crystal & functional & remark & n-type Schottky barrier height [eV] \\
\hline
P4/mmm TiAl(110) on Fm-3m CsF(100), fit 2 & ML-r2SCAN+rVV10 with HSE06 band edges & this method failed a lab check & 0.98 \\
IrO2(100) contact to Cu3VS4(110) & ML-r2SCAN+rVV10 with HSE06 band edges & this method failed a lab check & 1.07 \\
P63/mmc V2AlC(0001) on Pnma PbCl2(001), fit 3 & ML-r2SCAN+rVV10 with HSE06 band edges & this method failed a lab check & 0.88 \\
YH2(110) contact to CaB2O4(101) & ML-r2SCAN+rVV10 with HSE06 band edges & this method failed a lab check & 1.27 \\
Pt(100) contact to rhombohedral InSe(0001) & ML-r2SCAN+rVV10 with HSE06 band edges & this method failed a lab check & 0.25 \\
ScAl3(111) contact to MgAl2C2(0001) & ML-r2SCAN+rVV10 with HSE06 band edges & this method failed a lab check & 1.66 \\
Ni(100) contact to InGaP2(100) [zincblende (110)] & ML-r2SCAN+rVV10 with HSE06 band edges & this method failed a lab check & 0.78 \\
Ti3Al(10-10) contact to Bi4Si3O12(110) & ML-r2SCAN+rVV10 with HSE06 band edges & this method failed a lab check & 1.94 \\